Estimates only: a machine-learned model predicted what each named method would give, and no value below is a calculation or measurement. Some random noise has been added.

The table lists the surrogate r2SCAN+rVV10 work of separation for Ag(111) on fluorite-type NiSi2(111) with a sheet density of 1.0e15 Mg atoms per cm² where the two meet (remark: this method has passed no lab check, and failed one on pairs that react) as 2.19 J/m2.
The surrogate r2SCAN+rVV10 relaxed interfacial work of separation for the Ca(111)/FeB-type TiSi(210) interface after the addition of Cl impurities at 5.5e14 cm⁻² (remark: this method has passed no lab check, and failed one on pairs that react) is 1.53 J/m2.
For a system consisting of a defect pair of boron at an interstitial site and carbon incorporated on the silicon sublattice (B_i–C_Si) in zinc-blende SiGe (ordered alloy), the surrogate DFT-HSE06 complex binding energy (neutral defects, energy released on pairing) is about 2.5 eV.
What does surrogate DFT-r2SCAN give for the interfacial segregation energy (energy at the preferred interface site, taking the semiconductor interior as zero) of the ErBi/Si(110) interface with a single H interstitial (remark: an idealized interface)? -1.92 eV.
The short answer is that the surrogate DFT-HSE06 complex binding energy for neutral pair from neutral constituents (isolated defects minus complex) for a pair made of a platinum dopant on a gallium site and a gallium-site vacancy in CuAu-type GaInAs2 (ordered alloy phase) is 0.0 eV.
[surrogate DFT-r2SCAN] The segregation energy (final minus initial energy as the dopant leaves the semiconductor interior for the best interface site) for an extra Fe atom between lattice sites at the interface between a-HfO1.22N0.52 and SiGe(001) (remark: an idealized interface; a learned potential made the glass) is -0.7 eV.
Surrogate r2SCAN+rVV10 puts the relaxed separation work (lower of the values for leaving the impurity on the film or on the substrate) for the Ga(010)-on-fluorite-type NiSi2(110) interface carrying 7.8e14 atoms/cm² of Si (remark: this method has passed no lab check, and failed one on pairs that react) at 2.01 J/m2.
For a film of Pt(001) on rutile-type IrO2(110) with 1.3e15 B atoms per square centimetre at the interface (remark: not checked against measurements), the surrogate DFT-r2SCAN relaxed interfacial work of separation is 2.8 J/m2.
The surrogate DFT-r2SCAN result for the interface segregation energy of the Co interstitial where Sn (white tin) meets Si(001) (remark: an idealized interface) is -1.3 eV.
For NbH2 on Si(110) with the Pd interstitial at the interface (remark: an idealized interface), we find the surrogate DFT-r2SCAN segregation energy to be -1.61 eV.
The predicted separation energy per unit area (after relaxation, impurity kept on the side that minimizes the energy) for C40-type NbSi2(11-21) covered first with F at 4.3 atoms per nm² and then with Au(111) (remark: not checked against measurements), using surrogate DFT-r2SCAN, is 0.94 J/m2.
Going by surrogate DFT-HSE06, the binding energy (positive if they attract) (between neutral defects) for a defect pair of Co in an interstitial position and Mn incorporated on the Ge sublattice in zinc-blende Si<sub>0.5</sub>Ge<sub>0.5</sub> (atomically ordered alloy) should be 1.84 eV.
